Neural-network predictions for known or invented materials (not calculations).

SrLa2Mg2Cu2O8 (space group I4/mmm) by ML-r2SCAN+U -> estimated energy band gap 1.09 eV
Y7SbSe5 (space group P63mc) by ML-r2SCAN+rVV10 -> estimated energy band gap 0.00 eV
Mn2LuO3(O2) (space group Pmn21) by ML-r²SCAN -> estimated energy band gap 0.50 eV
Y3Pd3Cu (space group No. 44) by ML-r²SCAN -> estimated energy band gap 0.00 eV